Approximate values: calculated results with some random noise added.

Result for Ga- or In-site Ge at the In<sub>0.25</sub>Ga<sub>0.75</sub>As-on-GaAs(001) interface (2D concentration of 1.56×10¹⁴ atoms per cm²), approximate r2SCAN level, segregation energy (from the interior of In0.25Ga0.75As): about 0.02 eV.
Based on approximate HSE06, the segregation energy (from the interior of Al0.5Ga0.5As) for Al- or Ga-site Sc at the Al<sub>0.5</sub>Ga<sub>0.5</sub>As-on-GaAs(001) interface (2D concentration of 1.56×10¹⁴ atoms per cm²) is estimated at -0.01 eV.
With exchange and correlation described by approximate r2SCAN, the segregation energy (from the interior of In0.25Ga0.75N) for interstitial H at the In<sub>0.25</sub>Ga<sub>0.75</sub>N/GaN(0001) interface (2D concentration of 2.85×10¹⁴ atoms per cm²) is -0.05 eV.
Question: For Sn in place of Ge or Si at the interface of Si0.75Ge0.25 on Si(110) (1.19×10¹⁴ per cm²) (remark: the alloy is an ordered stand-in), what is the segregation energy (from the interior of Si0.75Ge0.25) in approximate HSE06? Answer: about 0.02 eV.
For the Ge/Si(111) heterojunction with Tl on an interfacial Ge or Si site (2D concentration of 1.95×10¹⁴ atoms per cm²), we find the approximate HSE06 segregation energy (from the interior of Si) to be about -0.4 eV.
For the segregation energy (from the interior of GaN) of Al- or Ga-site Sc at the AlN-on-GaN(0001) interface (2D concentration of 2.85×10¹⁴ atoms per cm²), approximate r2SCAN yields about -0.11 eV.
With approximate r2SCAN, the segregation energy (from the interior of Si) for Se in place of Ge or Si at the interface of Si0.5Ge0.5 on Si(001) (1.69×10¹⁴ per cm²) (remark: the alloy is an ordered stand-in) is -0.1 eV.
For a system consisting of Si in place of Al, Ga or In at the interface of In0.5Al0.5As on In0.5Ga0.5As(001) (0.72×10¹⁴ per cm²), the approximate r2SCAN segregation energy (from the interior of In0.5Ga0.5As) is about 0.1 eV.
The approximate r2SCAN data give the segregation energy (from the interior of Si0.75Ge0.25) for the Si<sub>0.75</sub>Ge<sub>0.25</sub>/Si(001) heterojunction with N on an interfacial Ge or Si site (2D concentration of 0.84×10¹⁴ atoms per cm²) (remark: another sort of site lies lower; the alloy is an ordered stand-in; a nearly equal site gives another shift) as about 0.0 eV.
